Approximate values: calculated results with some random noise added.

The approximate hybrid DFT (HSE06) prediction for the metastable double acceptor level (-/2-) below Ec of a vacancy–titanium defect pair (Va(Zr)–Ti(Zr)) in monoclinic ZrO2 (remark: the host may rearrange around Ti_Zr–v_Zr(-2); Ti_Zr–v_Zr can rearrange into a lower defect) is about 3.20 eV.
Approximate hybrid DFT (HSE06) puts the metastable acceptor level (0/-) below Ec for an oxygen–zirconium defect pair (O(i)–Zr(Hf)) in monoclinic HfO2 (P2_1/c) at 3.04 eV.
Approximate hybrid DFT (HSE06) predicts the metastable donor level (+/0) below Ec for a carbon–boron defect pair (C(N)–B(Al)) in AlN to be about 3.99 eV.
The metastable transition level (8+/7+) below Ec that approximate hybrid DFT (HSE06) assigns to C on O's site next to a vacancy of O in HfZrO4 (Pc, an ordered alloy) (remark: the host may rearrange around C_O–v_O(+8); C_O–v_O(+8) may not be converged) is about 1.8 eV.
System: carbon incorporated on the oxygen sublattice in low quartz (SiO2); functional: approximate hybrid DFT (HSE06); metastable double donor level (2+/+) below Ec: about 5.6 eV.
Applied to a fluorine–lanthanum defect pair (F(i)–La(Zr)) in monoclinic ZrO2 (P2_1/c) (remark: the host may rearrange around La_Zr–F_i(0)), approximate hybrid DFT (HSE06) gives the metastable acceptor level (0/-) below Ec as 3.0 eV.
We report the approximate hybrid DFT (HSE06) metastable double acceptor level (-/2-) below Ec for a vacancy–titanium defect pair (Va(Ga)–Ti(Ga)) in monoclinic Ga2O3 as about 2.77 eV.
The approximate hybrid DFT (HSE06) number for the metastable donor level (+/0) below Ec of an aluminum–aluminum defect pair (Al(Ge)–Al(Ge)) in alpha-quartz GeO2 (remark: the host may rearrange around Al_Ge–Al_Ge(+1); a lower state of Al_Ge–Al_Ge(+1) may be missing; the host may rearrange around Al_Ge–Al_Ge(0)) is 4.14 eV.
If approximate hybrid DFT (HSE06) is used for C on Al's site next to interstitial O in α-Al2O3 (R-3c), the resulting metastable transition level (3-/4-) below Ec is 0.7 eV.
For N on O's site next to Zr on Al's site in α-Al2O3 (R-3c) (remark: N_O–Zr_Al(+4) may not be converged; the host may rearrange around N_O–Zr_Al(+4)), we find the approximate hybrid DFT (HSE06) metastable transition level (4+/3+) below Ec to be about 6.9 eV.
Within approximate hybrid DFT (HSE06), the metastable transition level (3-/4-) below Ec for an oxygen–carbon defect pair (O(i)–C(Si)) in beta-Si3N4 (P6_3/m) (remark: C_Si–O_i(-4) can rearrange into a lower defect; some electrons of C_Si–O_i(-4) may be the host's own; C_Si–O_i(-4) may not be converged; C_Si–O_i can rearrange into a lower defect) comes to 0.55 eV.
According to approximate hybrid DFT (HSE06), the metastable donor level (+/0) below Ec for Nb on Hf's site next to interstitial N in monoclinic HfO2 (P21/c) (remark: Nb_Hf–N_i can rearrange into a lower defect) equals about 3.52 eV.
Entry for Si on Al's site next to Si on Al's site in zinc-blende AlAs (F-43m): approximate hybrid DFT (HSE06) metastable donor level (+/0) below Ec = about 0.78 eV.
With approximate hybrid DFT (HSE06), the metastable donor level (+/0) below Ec for a phosphorus–carbon defect pair (P(Si)–C(Si)) in alpha-quartz SiO2 (P3_221) is about 2.6 eV.
Approximate hybrid DFT (HSE06) predicts the metastable double acceptor level (-/2-) below Ec for a magnesium–magnesium defect pair (Mg(Ti)–Mg(Ti)) in anatase TiO2 (I4_1/amd) (remark: the host may rearrange around Mg_Ti–Mg_Ti(-1)) to be 1.5 eV.
Here the metastable transition level (5+/4+) below Ec for a nitrogen–fluorine defect pair (N(O)–F(O)) in baddeleyite (ZrO2) (remark: F_O–N_O(+5) may not be converged) is given by approximate hybrid DFT (HSE06) as about 3.7 eV.
Approximate hybrid DFT (HSE06) predicts the metastable acceptor level (0/-) below Ec for a sulfur–magnesium defect pair (S(C)–Mg(C)) in diamond (C) to be 0.29 eV.
Note on As on Si's site next to interstitial Cl in diamond cubic Si (Fd-3m): metastable donor level (+/0) below Ec with approximate hybrid DFT (HSE06) is about 1.2 eV.
